1. Ga2BaGeO6 (No. 15): ML-r²SCAN shifted to the HSE06 gap Abbe number 42.2
2. RhIn2Rb3O6 (No. 12): ML-r²SCAN shifted to the HSE06 gap Abbe number 23.4
3. LiMg2TlCoBr2F8 (C2/m): ML-r²SCAN+U+rVV10 shifted to the HSE06 gap Abbe number 13.2
4. Ge10H12MnN2O6 (C2/c): ML-r²SCAN+rVV10 shifted to the HSE06 gap Abbe number 17.8